Crystal & Space group & System & Functional & Remark & Result \\
\hline
Hf0.78Zr0.14Ta0.08O2.04 glass & - & - & ML-r2SCAN with HSE06's shift & a learned potential made the glass; this method failed a lab check & estimated Tauc gap 5.1 eV \\
trigonal YAl3Pd9Pt & P-3m1, #164 & - & ML-r²SCAN & - & bulk elastic modulus 160 GPa \\
TiN(001) in contact with X2 oxyorthosilicate-structured Y2SiO5(−111) & - & - & ML-r2SCAN+rVV10 & this method failed a lab check & interfacial cleavage energy 1.2 J m-2 \\
NaTaxSb1−xO3 (x = 0.25)/CaSnO3 heterojunction, (001) orientation, at the in-plane lattice constant of PbTiO3 & - & - & an ML model of a dielectric-dependent hybrid with spin–orbit coupling & this method failed a lab check & conduction band discontinuity ΔEc (positive if higher in CaSnO3) 0.7 eV \\
tetragonal PdSe(001) covered by tetragonal ZrAl3(101) & - & - & ML-r2SCAN+rVV10 with HSE06 band edges & this method failed a lab check & n-type Schottky barrier height 0.1 eV \\
monoclinic GaSiAs4 & Cm, #8 & - & ML-r2SCAN+rVV10 & - & mh* 0.5 m₀ \\
PbBi2F8 & P-4 & (102) surface & ML-r²SCAN & - & surface energy γ 0.4 J m-2 \\
monoclinic Hf2GeN4 & P2_1/m, #11 & - & ML-r²SCAN & - & mh* 0.8 m₀ \\